Crystal & Method & Remark & Effective work function [eV] \\
\hline
HfO2–crystalline NbPt interface, interfacial oxygen 2 nm⁻² & ML-r²SCAN & a learned potential made the glass; this method failed a lab check & 4.28 \\
largely disordered AlY on amorphous ZrO2 & ML-r²SCAN & a learned potential made the glass; this method failed a lab check & 3.53 \\
Au3V on amorphous HfO2 with 4.5 O/nm² between them & ML-r²SCAN & a learned potential made the glass; this method failed a lab check & 5.24 \\
OsZr on amorphous ZrO2 & ML-r²SCAN & a learned potential made the glass; this method failed a lab check & 3.75 \\